{"formula": "monoclinic barium calcium carbonate", "sg": "No. 11", "case": "Cl_O", "xc": "ML-hybrid DFT (HSE06)", "remark": "further charges may be stable", "transition level above valence band (+1/0) [eV]": 3.5}
{"formula": "rhombohedral ZnPbO3", "sg": "No. 148", "case": "O_i", "xc": "ML-r2SCAN with HSE06 band edges", "remark": "further charges may be stable", "transition level above valence band (+1/0) [eV]": 1.2}
{"formula": "orthorhombic LiBiS2", "sg": "No. 62", "case": "H_i", "xc": "ML-r2SCAN+rVV10 with HSE06 band edges", "remark": "further charges may be stable", "transition level above valence band (+1/0) [eV]": 2.0}
{"formula": "triclinic Ca2TiSnSi2O10", "sg": "No. 2", "case": "Cl_O", "xc": "ML-r2SCAN with HSE06 band edges", "remark": "further charges may be stable", "transition level above valence band (+1/0) [eV]": 3.9}
{"formula": "MgB2C2", "sg": "I4/mmm", "case": "C vacancy", "xc": "ML-DD-RSH-CAM", "remark": "further charges may be stable", "transition level above valence band (+1/0) [eV]": 1.1}
{"formula": "Zn2SnO4", "sg": "Imma", "case": "Cl on O's site", "xc": "ML-hybrid DFT (HSE06)", "remark": "further charges may be stable", "transition level above valence band (+1/0) [eV]": 2.8}
{"formula": "monoclinic TiGe2O6", "sg": "No. 15", "case": "Cl_O", "xc": "ML-hybrid DFT (HSE06)", "remark": "further charges may be stable", "transition level above valence band (+1/0) [eV]": 4.0}
{"formula": "monoclinic AgBi2Se3Cl", "sg": "No. 11", "case": "Vac_Cl", "xc": "ML-r2SCAN+rVV10 with HSE06 band edges", "remark": "further charges may be stable", "transition level above valence band (+1/0) [eV]": 1.1}
{"formula": "cubic LiGa5S8", "sg": "No. 216", "case": "Vac_S", "xc": "ML-hybrid DFT (HSE06)", "remark": "further charges may be stable", "transition level above valence band (+1/0) [eV]": 1.7}
{"formula": "tetragonal Ca3BN3", "sg": "No. 123", "case": "Ti_Ca", "xc": "ML-hybrid DFT (HSE06)", "remark": "further charges may be stable", "transition level above valence band (+1/0) [eV]": 1.2}
{"formula": "InNbO4", "sg": "P2/c", "case": "interstitial H", "xc": "ML-r2SCAN with HSE06 band edges", "remark": "further charges may be stable", "transition level above valence band (+1/0) [eV]": 4.2}
{"formula": "cubic polonium(IV) oxide", "sg": "No. 225", "case": "Cl_O", "xc": "ML-r2SCAN with HSE06 band edges", "remark": "further charges may be stable", "transition level above valence band (+1/0) [eV]": 2.6}
{"formula": "Sr2CuGaO3S", "sg": "P4/nmm", "case": "S vacancy", "xc": "ML-DD-RSH-CAM", "remark": "further charges may be stable", "transition level above valence band (+1/0) [eV]": 1.2}
{"formula": "orthorhombic ScAlN2", "sg": "No. 26", "case": "Hf_Al", "xc": "ML-DD-RSH-CAM", "remark": "further charges may be stable", "transition level above valence band (+1/0) [eV]": 4.2}
{"formula": "Cu2CdSiSeS3", "sg": "Cm", "case": "Pm on Cd's site", "xc": "ML-hybrid DFT (HSE06)", "remark": "further charges may be stable; 4f levels left out", "transition level above valence band (+1/0) [eV]": 2.0}
{"formula": "cubic iron mononitride", "sg": "No. 216", "case": "Vac_N", "xc": "ML-DD-RSH-CAM", "remark": "further charges may be stable", "transition level above valence band (+1/0) [eV]": 1.5}